{"formula": "lanthanum niobate", "sg": "P2_1/c", "case": "(100) surface plane", "xc": "ML-r2SCAN+rVV10", "E_vac − E_VBM [eV]": 6.5}
{"formula": "Ca3 P14 Si8", "sg": "P2_1/c", "case": "(100) surface plane", "xc": "ML-DFT (r2SCAN)", "E_vac − E_VBM [eV]": 4.6}